# Machine-learning estimates

- monoclinic Ba₂LaBr₇ (P2₁/c): ML-r2SCAN r2SCAN band gap without spin-orbit coupling 3.8 eV
- tetragonal Sr₇ZnSn₈O₂₄ (P-4m2): ML-r2SCAN r2SCAN band gap without spin-orbit coupling 2.2 eV
- orthorhombic BiInSe₃ (Ama2): ML-r2SCAN r2SCAN band gap without spin-orbit coupling 1.3 eV
- monoclinic Ca₂Ga₆CuSb₃S₇ (P2/c): ML-r2SCAN r2SCAN band gap without spin-orbit coupling 0.7 eV
- CaSnSiO5 (C2/c): ML-r2SCAN r2SCAN band gap without spin-orbit coupling 4.2 eV
- orthorhombic Rb₃MnCrIn₃Te₆ (Cmcm): ML-r2SCAN r2SCAN band gap without spin-orbit coupling 0.8 eV
- rhombohedral Na₂SnGeBr₆ (R3): ML-r2SCAN r2SCAN band gap without spin-orbit coupling 2.8 eV
- triclinic K₅NaI₂Cl₄ (P-1): ML-r2SCAN r2SCAN band gap without spin-orbit coupling 4.7 eV
- triclinic C₉H₁₄BaN₃NaO₁₀ (P-1): ML-r2SCAN r2SCAN band gap without spin-orbit coupling 4.5 eV
- tetragonal Ba₂CaSi₄Sc₂O₁₄ (I-42m): ML-r2SCAN r2SCAN band gap without spin-orbit coupling 5.1 eV
- orthorhombic CaDyScSe₄ (Pnma): ML-r2SCAN (remark: 4f levels left out) r2SCAN band gap without spin-orbit coupling 1.4 eV
- Rb3AlGeO5 (Pna21): ML-r2SCAN r2SCAN band gap without spin-orbit coupling 3.9 eV
- monoclinic C₁₂H₁₂N₄ (P2₁/c): ML-r2SCAN r2SCAN band gap without spin-orbit coupling 2.7 eV
- Sr2CaCrO6 (Fm-3m): ML-r2SCAN r2SCAN band gap without spin-orbit coupling 0.5 eV
- monoclinic Sr₆MgSe₆S (C2/m): ML-r2SCAN r2SCAN band gap without spin-orbit coupling 2.7 eV
- orthorhombic CdAl₂SiN₄ (Pnma): ML-r2SCAN r2SCAN band gap without spin-orbit coupling 2.9 eV
- monoclinic CdAl₃SiN₅ (P2₁): ML-r2SCAN r2SCAN band gap without spin-orbit coupling 3.3 eV
- hexagonal AgAlTe₂ (silver aluminium telluride) (P6₃): ML-r2SCAN r2SCAN band gap without spin-orbit coupling 1.7 eV
- CsAu2AsS4 (I222): ML-r2SCAN r2SCAN band gap without spin-orbit coupling 1.5 eV
- monoclinic Tl₃(HF)₂(HSO₄)(SO₄) (C2): ML-r2SCAN r2SCAN band gap without spin-orbit coupling 4.8 eV
- orthorhombic C₈H₁₀MnN₁₂ (Pma2): ML-r2SCAN r2SCAN band gap without spin-orbit coupling 2.2 eV
- orthorhombic CaLiLuTe₃ (Cmcm): ML-r2SCAN r2SCAN band gap without spin-orbit coupling 1.3 eV
- Ta2H38C32N2O5 (P21/c): ML-r2SCAN r2SCAN band gap without spin-orbit coupling 2.2 eV
- monoclinic LuScIn₃S₅I₃F₂ (Cc): ML-r2SCAN r2SCAN band gap without spin-orbit coupling 2.0 eV
- trigonal ZnHfTeO₆ (P-31c): ML-r2SCAN r2SCAN band gap without spin-orbit coupling 3.0 eV
- BiTe2 (P21): ML-r2SCAN r2SCAN band gap without spin-orbit coupling 0.5 eV
- C12Cl8Br2GeCo2 (C2/c): ML-r2SCAN r2SCAN band gap without spin-orbit coupling 1.4 eV
- Mn16H12I2 (R-3m): ML-r2SCAN r2SCAN band gap without spin-orbit coupling 0.5 eV
- monoclinic CsBiCdTe₃ (P2₁/m): ML-r2SCAN r2SCAN band gap without spin-orbit coupling 1.4 eV
- monoclinic Hg₂OCl₂ (P2₁/c): ML-r2SCAN r2SCAN band gap without spin-orbit coupling 1.6 eV
- tetragonal K₂CdSiTe₄ (I-42m): ML-r2SCAN r2SCAN band gap without spin-orbit coupling 1.4 eV
- orthorhombic CaAl₄O₇ (CA2) (Pmn2₁): ML-r2SCAN r2SCAN band gap without spin-orbit coupling 4.9 eV